Estimated by a model fitted to DFT

[ML-estimated r2SCAN+rVV10] Pt2Te3 (0001) on top of CoAl (111): work of separation W_sep = 2.63 J/m^2
[ML-estimated r2SCAN+rVV10] LaB6 (111) on top of Th (111): work of separation W_sep = 2.27 J/m^2